According to ML-RPBE, the (0001) surface of hexagonal Ga1 Hf3 O2 [P6_3/mmc] has an energy of adsorption of CO (GGA-RPBE) of -2.1 eV.

According to an ML model of the study of adsorption in HSE06+D4 (starting from r²SCAN's structures), the (0001) surface of Ti3Ni4Ge2 [P-3m1] has a ΔE_O* (HSE06+D4) of -1.1 eV.

At the ML model of the study of adsorption in HSE06+D4 (starting from r²SCAN's structures) level, the (210) surface of orthorhombic Ge1 Mo1 Zr1 [Pnma] shows a NH3 adsorption energy (HSE06+D4) of -1.5 eV.

At the ML model of the study of adsorption in HSE06 (starting from r²SCAN's structures) level, the (101) surface of orthorhombic Ag5 Pd1 Y6 [Cmmm] shows an Ead of S using HSE06 of -3.3 eV.

At the ML model of the study of adsorption in HSE06 (starting from r²SCAN's structures) level, the (111) surface of orthorhombic O4 P1 Rb1 Sr1 [Pnma] shows a HSE06 adsorption energy of OH of 1.5 eV.

According to an ML model of the study of adsorption in HSE06+D4 (starting from r²SCAN's structures), the (11-20) surface of ScHf2Mn9 [R-3m] has a ΔE_H* (HSE06+D4) of -1.1 eV.

At the ML model of the study of adsorption in HSE06 (starting from r²SCAN's structures) level, the (120) surface of ZnSiN2 [Pna21] shows an Ead of O using HSE06 of 1.5 eV.

According to ML-RPBE, the (111) surface of cubic Mn4 Pt1 Ta1 [F-43m] has an energy of adsorption of OH (GGA-RPBE) of -1.3 eV.

According to ML-DFT-r2SCAN, the (10-14) surface of HfZrC2 [R-3m] has an adsorption energy E_ads of H at the r2SCAN level of -0.7 eV.

According to an ML model of the study of adsorption in HSE06 (starting from r²SCAN+rVV10's structures), the (0001) surface of hexagonal In2 V1 [P6_222] has an Ead of H using HSE06 of -0.5 eV.

At the ML-DFT-r2SCAN level, the (112) surface of monoclinic Cu8 Ti3 [C2/m] shows an adsorption energy E_ads of O at the r2SCAN level of -2.1 eV.

According to ML-RPBE, the (100) surface of monoclinic Fe1 Nb1 Si2 [P2_1] has a DFT (RPBE) adsorption energy for O* of -0.9 eV.

At the ML-RPBE level, the (100) surface of monoclinic Pt5 Te2 [C2/c] shows a DFT (RPBE) adsorption energy for H* of -0.2 eV.

According to an ML model of the study of adsorption in HSE06 (starting from r²SCAN's structures), the (010) surface of YGe [Cmcm] has an Ead of H using HSE06 of -0.4 eV.

At the ML model of the study of adsorption in HSE06+D4 (starting from r²SCAN's structures) level, the (021) surface of CoAl3 [Cmcm] shows a CO adsorption energy (HSE06+D4) of -1.8 eV.

According to ML-RPBE, the (101) surface of tetragonal Al20 Ba1 Si4 Sr5 [P4/mmm] has an energy of adsorption of CO (GGA-RPBE) of -0.7 eV.

According to ML-RPBE, the (11-20) surface of hexagonal Hf1 Si2 [P6_422] has an energy of adsorption of CO (GGA-RPBE) of -1.4 eV.

According to ML-RPBE, the (121) surface of orthorhombic Ba4 Ge1 Tl2 W2 [Fmm2] has a DFT (RPBE) adsorption energy for C* of 2.7 eV.

At the ML-RPBE level, the (10-11) surface of rhombohedral Ga5 Pt6 Rh1 [R-3m] shows a DFT (RPBE) adsorption energy for H* of -0.3 eV.

According to ML-RPBE, the (0001) surface of Fe [P63/mmc] has a DFT (RPBE) adsorption energy for O* of -0.9 eV.

According to ML-RPBE, the (110) surface of V5CrGe2 [P-4m2] has a DFT (RPBE) adsorption energy for H* of -0.9 eV.

According to an ML model of the study of adsorption in HSE06+D4 (starting from r²SCAN's structures), the (411) surface of cubic Na15 Sn4 [I-43d] has a H2O adsorption energy (HSE06+D4) of -0.7 eV.

According to ML-RPBE, the (011) surface of orthorhombic Ba1 Rh1 [Pnma] has a DFT (RPBE) adsorption energy for N* of 0.0 eV.

At the ML-RPBE level, the (111) surface of SrIr2B2 [Fddd] shows an energy of adsorption of OH (GGA-RPBE) of -1.4 eV.